Estimated by a model fitted to DFT

Compound, Method, Remark, Work of separation [J/m²]
orthorhombic PbO (100)/orthorhombic LaFeO3 (110) interface, ML-predicted r²SCAN+rVV10, -, 0.6
monoclinic SrAl4O7 (100)/trigonal SrMg2N2 (10-11) interface, ML-predicted r²SCAN+rVV10, -, 0.9
cubic Laves phase MgCu2 (100)/B1 MgO (100) interface, ML-predicted r²SCAN+rVV10, this method failed a lab check: work of separation, 0.8
I4/mcm Hf2Si(001) on Fm-3m Fe3Al(100), ML-predicted r²SCAN+rVV10, -, 4.6
rock-salt NbN (100)/γ-Ni (111) interface, ML-predicted r²SCAN+rVV10, -, 3
R-3m BaGeF6(10-10) on Fd-3m ZnAl2S4(100), ML-predicted r²SCAN+rVV10, -, 0.4
B1 TbTe (100)/hexagonal VP (10-10) interface, ML-predicted r²SCAN+rVV10, -, 1.3
TiN(001) on Si-ended La2SiO5(010) (X1 oxyorthosilicate structure), ML-predicted r²SCAN+rVV10, this method failed a lab check: a work of adhesion's change between two substrates, 1.1